C₂₁H₁₆O (space group #2)
functional: ML-DFT-r2SCAN
r2SCAN-calculated ε_inf: 3.2

BaPr2MnSe5 (space group C2/m)
functional: ML-r2SCAN and PBEsol+U
optical permittivity ε_opt: 7.8

Cd5Ge4O13 (space group Cmc21)
functional: ML-DFT-r2SCAN
optical permittivity ε_opt: 4.1

TaGaCaO₅ (space group #58)
functional: ML-DFT-r2SCAN
optical permittivity ε_opt: 3.8

AlIn₂KS₅ (space group #187)
functional: ML-DFT-r2SCAN
optical permittivity ε_opt: 5.2

LaTaFe2O6 (space group P-1)
functional: ML-HSE06, on the structure from r2SCAN+U
optical permittivity ε_opt: 4.4

magnesium chloride diammoniate (space group #62)
functional: ML-DFT-HSE06
optical permittivity ε_opt: 2.5

C₁₄H₁₆N₁₀O₈S₂ (space group #2)
functional: ML-DFT-r2SCAN
r2SCAN-calculated ε_inf: 3.1

AcSbTe₃ (space group #160)
functional: ML-DFT-r2SCAN
r2SCAN-calculated ε_inf: 16

Gd3BiO6 (space group R-3m)
functional: ML-DFT-r2SCAN
optical permittivity ε_opt: 5.0

calcium magnesium oxide (space group #59)
functional: ML-DFT-r2SCAN
optical permittivity ε_opt: 3.4

NaRbTe₅ (space group #8)
functional: ML-DFT-r2SCAN
optical permittivity ε_opt: 13

WMnSr₂O₆ (space group #225)
functional: ML-DFT-HSE06
optical permittivity ε_opt: 4.2

YLi₅CO₅F₄ (space group #4)
functional: ML-DFT-r2SCAN
optical permittivity ε_opt: 2.3

Sc₂MgTe₄ (space group #4)
functional: ML-r2SCAN and r2SCAN+rVV10
optical permittivity ε_opt: 9

Ag₂La₂Ca₂Se₃S₃ (space group #31)
functional: ML-DFT-r2SCAN
r2SCAN-calculated ε_inf: 6.8